Calculated results with some random noise added

When one N atom in place of a host O atom as a nearest neighbour of one Zn atom in place of a host Sn atom in rutile SnO2 is calculated with approximate HSE06 (remark: N_O(+4) may not be converged; the host may rearrange around N_O(+4)), the binding energy of the +3 complex is 6.55 eV.
We ran approximate HSE06 on the first-neighbour pair formed by In at a site normally held by Hf and Sr at a site normally held by Hf in monoclinic HfO2 (remark: the host may rearrange around In_Hf–Sr_Hf(-1); the host may rearrange around Sr_Hf(0)) and found that its binding energy (positive if they attract) (In_Hf(-1) + Sr_Hf(0) → In_Hf–Sr_Hf(-1)) is 0.36 eV.
We ran approximate HSE06 on the Zn-on-Ga substitution as a nearest neighbour of Zn substituting for Ga in zinc-blende GaP and found that its E_B (neutral) is 0.47 eV.
We ran approximate HSE06 on a complex of B replacing an Al atom and Hf in place of one Al atom in wurtzite AlN in P63mc and found that its stabilization energy of the pair in B_Al(+1) + Hf_Al(+1) → B_Al–Hf_Al(+2) is 0.02 eV.
We ran approximate HSE06 on a vacancy left by a missing O atom directly beside the Fe-on-Ti substitution in tetragonal SrTiO3 in I4/mcm (remark: sensitive to the host's soft mode; the perfect host can distort, which the reference lacks) and found that its binding energy of the +4 complex is -0.07 eV.
When an Al_C substitution next to P at a C site in C in Fd-3m is calculated with approximate HSE06, the fixed-charge binding energy (q = +2) is -0.68 eV.
We ran approximate HSE06 on Al on Zn's site next to N on O's site in crystalline InGaZnO4, with Ga and Zn ordered in rows (remark: Al_Zn–N_O(+5) has rearranged away from the named sites; Al_Zn–N_O(+5) may not be converged; the host may rearrange around Al_Zn–N_O(+5); N_O(+5) may not be converged) and found that its pair binding energy for a Fermi level at the valence band's top is -1.79 eV.
We ran approximate HSE06 on a H_i interstitial next to an O interstitial in β-Si3N4 (remark: the host may rearrange around H_i–O_i(-1); the host may rearrange around O_i(-2)) and found that its binding energy of the pair in charge state -1 is 3.36 eV.
We ran approximate HSE06 on the nearest-neighbour configuration of a vacancy on the Al sublattice and one La atom in place of a host Al atom in α-Al2O3 (remark: La_Al–v_Al(-3) may not be converged; La_Al–v_Al can rearrange into a lower defect; v_Al can rearrange into a lower defect) and found that its binding energy of the pair in charge state -3 is 0.91 eV.
When the Mg_Hf-Y_Zr complex in Hf0.5Zr0.5O2 in hafnia's polar orthorhombic form, with Hf and Zr in alternate (001) planes is calculated with approximate HSE06 (remark: the host may rearrange around Mg_Hf–Y_Zr(0); the host may rearrange around Mg_Hf(+1); a lower state of Mg_Hf(+1) may be missing), the binding energy (positive if they attract) (Mg_Hf(+1) + Y_Zr(-1) → Mg_Hf–Y_Zr(0)) is 0.26 eV.
When the nearest-neighbour configuration of the Cl-on-O substitution and O at an interstitial site in baddeleyite (ZrO2) is calculated with approximate HSE06 (remark: Cl_O–O_i(+5) has rearranged away from the named sites; the host may rearrange around Cl_O–O_i(+5); Cl_O–O_i(+5) may not be converged; the host may rearrange around Cl_O(+3)), the energy lowering upon pairing, Cl_O(+3) + O_i(+2) → Cl_O–O_i(+5) is 0.03 eV.
We ran approximate HSE06 on B occupying one Si site and interstitial C on neighbouring sites in 4H-SiC and found that its binding energy (Fermi level at the valence band's top) is 4.08 eV.
When a complex of a Ta_W substitution and a V_Se vacancy in 2H-WSe2 in P63/mmc is calculated with approximate HSE06, the charge-conserving binding energy for Ta_W(-1) + v_Se(0) → Ta_W–v_Se(-1) is 0.2 eV.
When the V_Te defect in the first coordination shell of a vacancy on the Te sublattice in ZnTe in F-43m is calculated with approximate HSE06 (remark: v_Te–v_Te can rearrange into a lower defect; v_Te can rearrange into a lower defect), the energy lowering upon pairing, v_Te(+2) + v_Te(+2) → v_Te–v_Te(+4) is -1.46 eV.
When substitutional Fe on the Ga site next to substitutional Ge on the Ga site in β-Ga2O3 is calculated with approximate HSE06, the binding energy when E_F lies at the conduction band's bottom is 0.14 eV.
When a nearest-neighbor pair of a H atom at an interstitial site and P in place of one Ge atom in α-Ge is calculated with approximate HSE06, the binding energy for P_Ge(+1) + H_i(-1) → P_Ge–H_i(0) is 1.22 eV.
We ran approximate HSE06 on F on O's site next to F on O's site in α-quartz SiO2 and found that its defect-pair binding energy for F_O(-1) + F_O(+1) → F_O–F_O(0) is 2.99 eV.
When the nearest-neighbour configuration of B substituting for Ga and one Li atom in an interstitial position in wurtzite GaN is calculated with approximate HSE06, the pair binding energy at total charge +1 is 0.62 eV.
When a Sb atom occupying a Si site paired with an extra, interstitial N atom in silicon is calculated with approximate HSE06, the binding energy (positive if they attract) (between neutral defects) is 1.38 eV.
When the 1NN complex of Te at a site normally held by As with Te on the As sublattice in In0.5Ga0.5As, with In and Ga in alternate (001) planes (the real alloy is mostly random) is calculated with approximate HSE06, the binding energy of the neutral pair is -0.27 eV.
When a missing F atom beside the F vacancy in fluorite CaF2 is calculated with approximate HSE06, the pair binding energy at total charge +2 is -0.65 eV.
When the nearest-neighbour pair of a vacancy on the Te sublattice and a vacancy on the Te sublattice in zinc-blende CdTe in F-43m is calculated with approximate HSE06, the energy lowering upon pairing, v_Te(+2) + v_Te(+2) → v_Te–v_Te(+4) is -1.13 eV.
When La on Hf's site next to N on O's site in hafnon, HfSiO4 is calculated with approximate HSE06 (remark: La_Hf–N_O(+1) has rearranged away from the named sites; the host may rearrange around La_Hf–N_O(+1)), the binding energy of the +1 complex is 1.38 eV.
When a single F interstitial directly beside Zn substituting for In in bixbyite In2O3 in Ia-3 is calculated with approximate HSE06 (remark: Zn_In–F_i can rearrange into a lower defect; F_i can rearrange into a lower defect), the energy released by the reaction Zn_In(-1) + F_i(0) → Zn_In–F_i(-1) is 0.05 eV.